Values estimated by a neural network for real and hypothetical materials.

Compound & Space group & Method & Bulk resistivity at room temperature [micro-ohm cm] \\
\hline
barium iron arsenide (BaFe₂As₂) & #139 & ML-r2SCAN & 70 \\